Machine-learned estimates follow: all values approximate what the named method would give, and none is a calculation or measurement. Some random noise has been added.

We report the ML-DFT-HSE06 defect-pair binding energy (all species neutral, positive for attraction) for the Ca_Mo substitutional defect as a nearest neighbour of a single platinum adatom in MoSe₂ monolayer as 2.5 eV.
Turning to a pair made of a manganese-for-hafnium substitution and a bromine-for-oxygen substitution in o-hafnium dioxide (No. 29), the ML-DFT-HSE06 complex binding energy (positive if bound) for neutral pair from neutral constituents amounts to about 5.58 eV.
When the complex formed by lithium at an interstitial site and a substitutional lithium impurity at the zinc site in zincblende ZnS (F-43m) is treated with ML-DFT-HSE06, the E<sub>bind</sub> (neutral defects, positive if bound) is 3.9 eV.
The ML-DFT-HSE06 binding energy (isolated defects minus complex) for neutral pair from neutral constituents for a nearest-neighbor Mg_In–Cr_In pair in cubic indium oxide is 1.3 eV.
For Hfᵢ–Moᵢ in α-SnO, the binding energy E_b (neutral pair from neutral constituents, positive = bound) expected from ML-DFT-HSE06 is 0.54 eV.
In the ML-DFT-HSE06 description of the Fe_{i}-As_{Se} associate in cubic zinc monoselenide, the binding energy (positive if they attract) (between neutral defects) is about 2.67 eV.
We report the ML-DFT-HSE06 Eb (neutral defects, isolated defects minus complex) for a bismuth–silver defect pair (Bi_N–Ag_i) in alpha-gallium nitride as about 0.91 eV.
Result for a defect pair of Zr incorporated on the Ti sublattice and an interstitial B atom in antiferrodistortive strontium titanate, ML-DFT-HSE06 level, binding energy Eb (energy cost of separating the pair) for neutral defects: about 0.8 eV.
The table lists the ML-DFT-HSE06 E_bind (energy cost of separating the pair) for neutral pair from neutral constituents for a pair made of a Zr vacancy and Sr at the Si position in ZrSiO4 (I41/amd) as about 3.33 eV.
ML-DFT-HSE06 predicts the E$_{bind}$ (> 0 is attractive) for neutral pair from neutral constituents for the Pd interstitial next to the vanadium interstitial in tetragonal TiSrO$_{3}$ to be about 1.3 eV.
[ML-DFT-HSE06] The complex binding energy for neutral defects (> 0 is attractive) for the Sc-Ru pair (Sc(i)–Ru(Al)) in alpha-aluminum(III) oxide (R-3c) is 4.18 eV.
Entry for Au on Hf's site next to interstitial Cl in HfSiO4 (I41/amd): ML-DFT-HSE06 binding energy (isolated defects minus complex) for neutral pair from neutral constituents = about 2.8 eV.
Next is a complex of substitutional Sb on the C site and F in an interstitial position in 4H-SiC (P6₃mc), where ML-DFT-HSE06 puts the E_b for neutral pair from neutral constituents (positive = bound) at 2.7 eV.
For Pd on In's site next to interstitial F in CuAu-I ordered InGaAs2 (P-4m2, an ordered alloy), ML-DFT-HSE06 gives the binding energy of the complex (isolated defects minus complex) for neutral defects as 0.4 eV.
For a defect pair of a chlorine interstitial defect and a vanadium interstitial defect in ZnO, the pair binding energy (neutral defects, isolated defects minus complex) expected from ML-DFT-HSE06 is about 4.06 eV.
In ML-DFT-HSE06, the binding energy of the complex (neutral pair from neutral constituents, isolated defects minus complex) associated with Bi on S's site next to interstitial Al in 2H-WS2 (P63/mmc) is 1.31 eV.
For reference, the ML-DFT-HSE06 Eb for neutral defects (> 0 is attractive) for a substitutional C impurity at the Se site complexed with a substitutional Mo impurity at the Zn site (CSe–MoZn) in zinc monoselenide (ZnSe) is about 4.26 eV.
Question: For a F–Fe defect pair (F_O–Fe_Hf) in ordered Hf0.5Zr0.5O2 (Pc, ordered mixed crystal), what is the binding energy (positive if they attract) (between neutral defects) in ML-DFT-HSE06? Answer: 5.1 eV.
